Formula  Symmetry  Method  Remark  Maximum zone-center phonon frequency (no LO-TO splitting) [cm^-1]
SnKBr3  Pnma  ML-r2SCAN+rVV10  without LO-TO splitting  171
ScBa2O3Cl  P4/nmm  ML-DFT (r2SCAN)  without LO-TO splitting  601
chalcopyrite SnMgP2  -  ML-DFT (r2SCAN)  without LO-TO splitting  363
scheelite-type ReKO4  -  ML-r2SCANh  without LO-TO splitting  1006
Rh2Zn2TaO  P2  ML-DFT (r2SCAN)  without LO-TO splitting  551
Cr3TlSe5  C2/m  ML-DFT (r2SCAN)  without LO-TO splitting  295
Ti3Au  Pm-3n  ML-DFT (r2SCAN)  without LO-TO splitting  305
YScO4  Cm  ML-DFT (r2SCAN)  without LO-TO splitting  913
PtTe2O5  C2/c  ML-r2SCAN+rVV10  without LO-TO splitting  753
RhZn3Hf3F21  P4212  ML-PBE0  without LO-TO splitting  683
Li2SnSiPo4  I-42m  ML-r2SCANh  without LO-TO splitting  371
Mg7FeCuGe5O19  C2/c  ML-r2SCAN+U  without LO-TO splitting  791